# ML estimates for known or invented materials

With ML-r2SCAN, we obtain for a (11-22) slab of La4Zn3In3Sn10 (P6222) a work function of 3.9 eV.
Calculations on CrAl4Si2 (Cmcm) with ML-r2SCAN yield a formation energy of 0.0 eV/atom.
With ML-r2SCAN, we obtain for an amorphous SiO2/HfO2 gate stack with 75% Y–25% Te oxide dipole layer (remark: a learned potential made the glass; this method failed a lab check; the HfO2 is largely crystalline) a threshold shift of -0.43 V.
Calculations on Mg3Au2Rh2 (C2/m) with ML-r2SCAN yield a formation energy of -0.5 eV/atom.
Calculations on Nb3Ga2 (Pnma) with ML-PBEsol yield a phonon-limited resistivity at 300 K of 33 μΩ cm.
With ML-r2SCAN with HSE06's shift, we obtain for non-crystalline Y0.47Ga0.36Nb0.17O1.67 (remark: a learned potential made the glass; this method failed a lab check) a predicted Tauc gap of 4.6 eV.
Calculations on a (105) slab of Ruddlesden-Popper SrHo2Al2O7 with ML-r2SCAN yield a surface energy of 1.6 J/m2.
Calculations on C8H10Cl2N6Zn (P-1) with ML-r2SCAN+rVV10 yield a mean electron effective mass of 7 m_e.
With ML-r2SCAN with HSE06 band edges, we obtain for the N_O defect in ZnTiO3 (R3c) (remark: further charges may be stable) a transition level above valence band (+1/0) of 1.4 eV.
Calculations on the Si_P defect in LiBeP (P4/nmm) (in the growth limit that most favours this defect) with ML-r2SCAN with HSE06 band edges (remark: further charges may be stable) yield a formation energy with Fermi level in mid gap of 0.9 eV.
Calculations on a rutile IrO2(110) contact to monoclinic HfS3(001) with ML-r2SCAN+rVV10 with HSE06 band edges (remark: this method failed a lab check) yield an electron barrier of 0.8 eV.
Calculations on a (-111) slab of Cu2MgSnSe2O2 (P1) with ML-r2SCAN yield a surface energy of 0.5 J/m2.